Task: estimate the ML-r²SCAN+rVV10 result for Ba9Cl34Cs2HgPb6 [I-4m2].
Answer: hole effective mass m_p* 3.6 mₑ

Q: What does ML-DFT (r2SCAN) give for Zr3Ca on amorphous HfSiO4 (remark: a learned potential made the glass; this method failed a lab check)?
A: The Φ_m,eff is 3.66 eV.

Task: estimate the ML-r²SCAN+rVV10 result for Hf0.46La0.33Al0.17Ta0.04O1.77 glass (remark: a learned potential made the glass).
Answer: formation energy per atom -3.67 eV atom⁻¹

Task: estimate the ML-r²SCAN with HSE06 band edges result for a Ga substitutional on Zn in BaP2Zn2 [P-3m1] (remark: further charges may be stable).
Answer: charge-state transition level (+/0) referenced to the VBM 1.07 eV